Estimated by a model fitted to DFT

formula & functional & remark & ideal work of separation (W_sep) [J m⁻²] \\
\hline
cadmium(0001) on top of α-silicon nitride-type silicon nitride (0001) & ML-predicted r2SCAN+rVV10 & this method failed its lab check & 0.68 \\